Calculated results with some random noise added

We ran approximate HSE06 on the Al_Si-H_i complex in 4H-SiC and found that its binding energy (positive if they attract) (Fermi level at the valence band's top) is 1.33 eV.
We ran approximate r2SCAN on interstitially diffusing Cu carrying total charge +2 in rhombohedral LaAlO3 (unpaired electrons: 1) and found that its rate-limiting migration barrier (in all three dimensions) is 1.85 eV.
When a single Si atom replacing Ga as a nearest neighbour of In at a site normally held by Ga in alpha-GaN is calculated with approximate HSE06, the pair binding energy (In_Ga(0) + Si_Ga(+1) → In_Ga–Si_Ga(+1)) is 0.12 eV.
When C on O's site next to a vacancy of O in monoclinic HfO2 (P21/c) is calculated with approximate HSE06, the complex binding energy, C_O(-2) + v_O(+2) → C_O–v_O(0) is 1.79 eV.
We ran approximate HSE06 on a V_La vacancy beside a N atom occupying an O site in hexagonal La2O3 (remark: the host may rearrange around N_O–v_La(0); the host may rearrange around v_La(0)) and found that its binding energy (positive if they attract) (between neutral defects) is 4.03 eV.
We ran approximate HSE06 on the V_In-V_O complex in bixbyite In2O3 (Ia-3) and found that its binding energy (positive if they attract) (between neutral defects) is 3.53 eV.
We ran approximate HSE06 on In on the Si sublattice paired with one H atom in an interstitial position at nearest-neighbour distance in c-Si and found that its binding energy (positive if they attract) (In_Si(-1) + H_i(+1) → In_Si–H_i(0)) is 0.89 eV.
We ran approximate HSE06 on Si on Ga's site next to Zr on Ga's site in monoclinic Ga2O3 and found that its binding energy of the neutral pair is -0.28 eV.
When interstitial Co diffusion in Y2O3 (Ia-3) (bixbyite, charge +1, unpaired electrons: 2) is calculated with approximate r2SCAN, the kinetic barrier to long-range diffusion (in all three dimensions) is 0.65 eV.
We ran approximate HSE06 on substitutional N on the O sublattice paired with N replacing an O atom in α-quartz SiO2 (remark: the host may rearrange around N_O–N_O(0); N_O–N_O(0) may not be converged) and found that its fixed-charge binding energy (q = 0) is 1.43 eV.
When Al substituting for B in the first coordination shell of substitutional Be on the B site in h-BN is calculated with approximate HSE06 (remark: some electrons of Al_B(-2) may be the host's own), the binding energy (Fermi level at the conduction band's bottom) is -0.97 eV.
We ran approximate HSE06 on Al on the Zn sublattice with a vacancy left by a missing Zn atom as its nearest neighbour in zinc-blende ZnSe and found that its binding energy of the complex formed via Al_Zn(+1) + v_Zn(-2) → Al_Zn–v_Zn(-1) is 0.96 eV.
When the Si monovacancy as a nearest neighbour of the Ti_Hf substitutional defect in zircon-type HfSiO4 is calculated with approximate HSE06 (remark: Ti_Hf–v_Si(-4) may not be converged; Ti_Hf–v_Si can rearrange into a lower defect), the E_C − ε(-3/-4) is 4.74 eV.
When a silicon vacancy beside a missing oxygen atom in orthorhombic Si2N2O is calculated with approximate HSE06 (remark: v_Si can rearrange into a lower defect), the neutral complex dissociation energy is 3.04 eV.
We ran approximate HSE06 on Zn on Al's site next to a vacancy of N in wurtzite AlN and found that its pair binding energy for a Fermi level at mid-gap is 1.64 eV.
We ran approximate HSE06 on the Zn monovacancy as a nearest neighbour of Li occupying one Zn site in wurtzite ZnO (remark: Li_Zn probably holds its hole too weakly here) and found that its pair binding energy (Li_Zn(-1) + v_Zn(-2) → Li_Zn–v_Zn(-3)) is -1.07 eV.